Surrogate-model predictions

With ML-estimated r²SCAN+rVV10, we obtain for the orthorhombic Ag₃Sn(001)/hexagonal NiAs(101̄0) interface a work of separation of 1.56 J/m².
With ML-estimated r²SCAN+rVV10, we obtain for the orthorhombic Ru₅Si₃(110)/tetragonal LaOF(100) interface (remark: this method failed a lab check: work of separation) a work of separation of 1.51 J/m².
With ML-estimated r²SCAN+rVV10, we obtain for the AlF₃(011̄2) (rhombohedral trifluoride type)/Ag(001) interface (remark: this method failed a lab check: a work of adhesion's change between two substrates) a work of separation of 0.33 J/m².
With ML-estimated r²SCAN+rVV10, we obtain for the cubic LaZn(100)/B2 YAg(100) interface a work of separation of 2.89 J/m².
With ML-estimated r²SCAN+rVV10, we obtain for the chalcopyrite AgGaTe₂(110)/rhombohedral LiNbO₃(112̄0) interface a work of separation of 0.45 J/m².
With ML-estimated r²SCAN+rVV10, we obtain for the antifluorite Na₂O(111)/triclinic Bi₄O₇(010) interface a work of separation of 1.28 J/m².
Calculations on the rhombohedral Bi(0001)/fcc Ag(100) interface with ML-estimated r²SCAN+rVV10 yield a work of separation of 1.02 J/m².
Calculations on the cubic YbHg(110)/orthorhombic ScAlO₃(001) interface with ML-estimated r²SCAN+rVV10 (remark: this method failed a lab check: work of separation) yield a work of separation of 1.68 J/m².
With ML-estimated r²SCAN+rVV10, we obtain for the MAX-phase Zr₂InN(0001)/rhombohedral SrCN₂(112̄0) interface (remark: this method failed a lab check: work of separation) a work of separation of 1.12 J/m².
With ML-estimated r²SCAN+rVV10, we obtain for Pm-3m ScAl3(110) on Pbcn FeAl3Si2(001) a work of separation of 2.61 J/m².
With ML-estimated r²SCAN+rVV10, we obtain for the tetragonal MgF₂(100)/wurtzite-derived Zn₂PN₃(100) interface a work of separation of 0.37 J/m².
With ML-estimated r²SCAN+rVV10, we obtain for the bcc Ta(100)/cubic Mo₃Ga(100) interface a work of separation of 4.88 J/m².
With ML-estimated r²SCAN+rVV10, we obtain for the cubic NaBr(100)/trigonal BaZnO₂(011̄2) interface a work of separation of 0.67 J/m².
Calculations on the hexagonal Sm(0001)/monoclinic NbSb₂(201̄) interface with ML-estimated r²SCAN+rVV10 yield a work of separation of 2.41 J/m².
Calculations on Cmcm YGe3(001) on P63/mmc Cd(0001) with ML-estimated r²SCAN+rVV10 yield a work of separation of 1.17 J/m².
Calculations on the LaGaO₃(100) (orthorhombic perovskite type)/Rh(111) interface with ML-estimated r²SCAN+rVV10 (remark: this method failed a lab check: a work of adhesion's change between two substrates) yield a work of separation of 1.61 J/m².
Calculations on Pm-3m Ti3InN(111) on P3121 GaAsO4(0001) with ML-estimated r²SCAN+rVV10 (remark: this method failed a lab check: work of separation) yield a work of separation of 3.56 J/m².
Calculations on the Sr-ended SrVO₃(001) (cubic perovskite type)/Bi(0001) interface with ML-estimated r²SCAN+rVV10 (remark: this method has passed no lab check, and failed one on pairs that react) yield a work of separation of 0.56 J/m².
With ML-estimated r²SCAN+rVV10, we obtain for the Mo₂N(101) (anti-anatase type)/Ga(010) interface (remark: this method has passed no lab check, and failed one on pairs that react) a work of separation of 2.7 J/m².
Calculations on the orthorhombic VB(111)/perovskite Ti₃AlC(100) interface with ML-estimated r²SCAN+rVV10 yield a work of separation of 4.4 J/m².
With ML-estimated r²SCAN+rVV10, we obtain for the hexagonal Ti(101̄0)/rhombohedral AlF₃(101̄4) interface (remark: this method failed a lab check: work of separation) a work of separation of 1.56 J/m².
With ML-estimated r²SCAN+rVV10, we obtain for the body-centered tetragonal In(001)/cubic NaBr(110) interface (remark: this method failed a lab check: work of separation) a work of separation of 0.27 J/m².
With ML-estimated r²SCAN+rVV10, we obtain for Ce(111) on Ti-ended Ti2GaC(0001) (211 MAX structure) (remark: this method has passed no lab check, and failed one on pairs that react) a work of separation of 3 J/m².
Calculations on the Ti-ended Ti₅Si₃(0001) (Mn5Si3 type)/Ti(0001) interface with ML-estimated r²SCAN+rVV10 (remark: this method has passed no lab check, and failed one on pairs that react) yield a work of separation of 3.98 J/m².
With ML-estimated r²SCAN+rVV10, we obtain for the fcc Ni(111)/tetragonal HfH₂(101) interface a work of separation of 3.57 J/m².
Calculations on the hexagonal WC(101̄1)/antifluorite Na₂Te(110) interface with ML-estimated r²SCAN+rVV10 (remark: this method failed a lab check: work of separation) yield a work of separation of 1.09 J/m².
With ML-estimated r²SCAN+rVV10, we obtain for the hexagonal TiB₂(0001)/antiperovskite Ti₃AlN(110) interface a work of separation of 6.6 J/m².
With ML-estimated r²SCAN+rVV10, we obtain for the cubic Mo₃Si(110)/cubic ScPt(110) interface a work of separation of 3.25 J/m².
With ML-estimated r²SCAN+rVV10, we obtain for the tetragonal NbP(001)/ferroelectric orthorhombic HfO₂(110) interface (remark: this method failed a lab check: work of separation) a work of separation of 2.35 J/m².
With ML-estimated r²SCAN+rVV10, we obtain for the orthorhombic Ag₂O₃(110)/α-Cr₂O₃(0001) interface a work of separation of 1.36 J/m².
Calculations on the AlB2-type YbSi₂(101̄1)/hexagonal Mo₂GaC(0001) interface with ML-estimated r²SCAN+rVV10 yield a work of separation of 3.86 J/m².
With ML-estimated r²SCAN+rVV10, we obtain for the tetragonal Sn(100)/cubic TiIr₃(100) interface a work of separation of 3.69 J/m².